Estimated by a model fitted to DFT

With ML-HSE06, we obtain for a complex of Sn replacing a Hf atom and a Co interstitial in monoclinic HfO2 (remark: shallow levels aren't counted) a ε(+2/+1) referenced to the valence band edge of 2.78 eV.
With ML-HSE06, we obtain for Br on O's site next to interstitial Cr in rutile GeO2 (space group P42/mnm) (remark: shallow levels aren't counted) a (+2/+1) level measured from the valence band maximum of 2.79 eV.
Calculations on the N_O substitutional defect immediately neighbouring substitutional Cu on the Al site in α-Al2O3 with surrogate HSE06 (remark: shallow levels aren't counted) yield a thermodynamic +1/0 level above the valence band of 1.97 eV.
Calculations on a F_N substitution next to Y on the Si site in sinoite (Si2N2O) with ML-HSE06 (remark: shallow levels aren't counted) yield a E(-1/-3) − E_VBM of 5.95 eV.